| compound | symmetry | functional | bulk modulus [GPa] |
|---|---|---|---|
| Ca4Sc7TiZr4PS23 | P1 | ML-r²SCAN+rVV10 | 57 |
| Cu1 Mn1 Pd2 | P4/mmm, no. 123 | ML-r2SCAN meta-GGA | 157 |
| Be2AlPN4 | Pc | ML-r²SCAN+rVV10 | 232 |
| Sc3SiTe2 | Fddd | ML-r2SCAN meta-GGA | 70 |
| MgCdS2 | R-3 | ML-r2SCAN meta-GGA | 59 |
| C9H16O5Si2 | C2/c | ML-r²SCAN+rVV10 | 12.4 |
| Ag2 Li2 O10 Si3 Zn2 | C2, no. 5 | ML-r2SCAN meta-GGA | 92 |
| Cd1 Cs1 N3 O3 Si3 | P2_1/c, no. 14 | ML-r2SCAN meta-GGA | 90 |
| Li3 Se3 Si1 | P-31m, no. 162 | ML-r2SCAN meta-GGA | 29.1 |
| LiBa3Tl | Cmcm | ML-r2SCAN meta-GGA | 13.2 |
| Co3AgSe | Pa-3 | ML-r2SCAN meta-GGA | 114 |
| Bi1 Lu5 O12 U1 | R-3, no. 148 | ML-r2SCAN meta-GGA | 159 |
| Sc3Zr2Sn3 | P63/mcm | ML-r2SCAN meta-GGA | 89 |
| Ca1 H7 Na5 | Cmcm, no. 63 | ML-r2SCAN meta-GGA | 25.2 |
| Tm6In3CoCu2 | P2/m | ML-r²SCAN+rVV10 | 74 |
| Rb2AgVTe4 | Fddd | ML-r2SCAN meta-GGA | 14.0 |
| Cd5 Cu1 Se8 | F-43m, no. 216 | ML-r2SCAN meta-GGA | 57 |
| Ca3 Nb9 Pt2 Rh12 Sb1 | R-3m, no. 166 | ML-r2SCAN meta-GGA | 168 |
| Hf6 In2 S13 Zr2 | R-3, no. 148 | ML-r²SCAN+rVV10 | 41.7 |
| B4 Hf1 La1 Rh5 | P-6m2, no. 187 | ML-r2SCAN meta-GGA | 224 |
| BaAl4GeSe8 | C2 | ML-r2SCAN meta-GGA | 28.3 |
| Cr1 S7 Se1 Sm3 | P6_3, no. 173 | ML-r2SCAN meta-GGA | 60 |
| Sn5PoTe4 | I4mm | ML-r²SCAN+rVV10 | 40.1 |
| Cl1 O32 Te12 | Amm2, no. 38 | ML-r2SCAN meta-GGA | 74 |
| Ce1 Co3 Na3 O24 U6 Y2 | Cc, no. 9 | ML-r2SCAN meta-GGA | 136 |
| Ca2Ir2Al | C2/c | ML-r2SCAN meta-GGA | 93 |
| Ba1 N2 Sn1 | I-42d, no. 122 | ML-r2SCAN meta-GGA | 86 |
| Au1 In1 K2 Sn4 | Cc, no. 9 | ML-r2SCAN meta-GGA | 34.3 |
| Mn7 Zr6 | R-3m, no. 166 | ML-DFT-LDA | 168 |
| Ca3 O7 Sn2 | Cmc2_1, no. 36 | ML-r2SCAN meta-GGA | 145 |
| C2 Ga2 Ni3 | C2/m, no. 12 | ML-r2SCAN meta-GGA | 169 |
| Sc4MnAl3 | Pma2 | ML-r2SCAN meta-GGA | 75 |